{"formula": "HfSi on amorphous HfSiO4", "xc": "ML-r2SCAN", "remark": "a learned potential made the glass", "work of separation W_sep without relaxation [J m⁻²]": 1.64}